These calculated values have been blurred a little, so none is exact

approximate HSE06 gives a V_O vacancy beside a F atom occupying an O site in monoclinic HfO2 a ε(+3/+2) − E_V of 3.27 eV.